Values estimated by a neural network for materials that may not exist (not simulated directly):

We ran ML-r²SCAN on the (001) face of Ba₃₁NO₃₁Y [C2/m] and found that its surface energy σ is 0.43 J m⁻².
We ran ML-r²SCAN on a-Mo₄₃Co₄₂Ni₁₅ (remark: a learned potential made the glass; the modulus is about 15% above a fully relaxed glass's) and found that its elastic modulus (E) is 167 GPa.
We ran ML-r2SCAN+rVV10 on a neutral vacant Te site in SnTe₃Tl₂ [Pnma] (Te-rich) and found that its formation enthalpy is 1.04 eV.
We ran ML-r2SCAN with HSE06's shift on melt-quenched amorphous (Al₂O₃)₀.₈₆₉(CaO)₀.₀₅₆(HfO₂)₀.₀₇₅ (remark: a learned potential made the glass; this method failed a lab check) and found that its estimated optical gap E_opt from Tauc extrapolation is 5.78 eV.